Values estimated by a neural network for real and hypothetical materials

With ML-r2SCAN+rVV10, we obtain for Pm-3m Mg3NF3(100) on Pm-3m NiAl(110) (remark: this method failed a lab check) a W_sep of 1.10 J m⁻².